These calculated values have been blurred a little, so none is exact

approximate HSE06 gives a complex of Ta in place of one Zr atom and a V_Zr vacancy in monoclinic ZrO2 (P21/c) (remark: the host may rearrange around Ta_Zr–v_Zr(+1); the host may rearrange around v_Zr(0); v_Zr can rearrange into a lower defect) a binding energy (positive if they attract) (Ta_Zr(+1) + v_Zr(0) → Ta_Zr–v_Zr(+1)) of 0.15 eV.

approximate HSE06 gives substitutional P on the Si site as a nearest neighbour of C at a site normally held by Si in alpha-quartz SiO2 (P3221) a binding energy for E_F pinned at mid-gap of 0.59 eV.

approximate HSE06 gives N on O's site next to N on O's site in HfO2 (Pca21) a stabilization energy of the pair in N_O(+1) + N_O(+1) → N_O–N_O(+2) of 3.35 eV.

approximate HSE06 predicts that a Ga atom occupying a Ge site paired with substitutional S on the Ge sublattice in germanium has an energy gain upon Ga_Ge(-1) + S_Ge(0) → Ga_Ge–S_Ge(-1) of 0.74 eV.

approximate HSE06 predicts that Y on the La sublattice directly beside Si at a site normally held by La in hexagonal La2O3 (remark: Si_La–Y_La(-1) has rearranged away from the named sites; the host may rearrange around Si_La–Y_La(-1)) has a binding energy (attraction positive) for Si_La(-1) + Y_La(0) → Si_La–Y_La(-1) of 0.02 eV.

approximate HSE06 gives a complex of W substituting for In and a vacancy on the In site in c-In2O3 (remark: the host may rearrange around W_In–v_In(+3); v_In(+2) can rearrange into a lower defect; the host may rearrange around v_In(+2)) a binding energy with the Fermi level at the host's own trapped hole's level of 0.3 eV.

approximate HSE06 predicts that the Se_Si-Zn_Si complex in silicon has a binding energy (positive if they attract) (between neutral defects) of 2.7 eV.

approximate HSE06 predicts that Sn at a site normally held by Ga and the Be_Ga substitutional defect side by side in β-Ga2O3 has a binding energy (positive if they attract) (Fermi level at the host's own trapped hole's level) of -0.57 eV.